Machine-learning estimates, not calculations

alpha-Al2O3 (R-3c), Ca on the Al sublattice with the Co interstitial as its nearest neighbour by ML-HSE06 (remark: shallow levels aren't counted) -> transition level below conduction band (+3/+2) 7.98 eV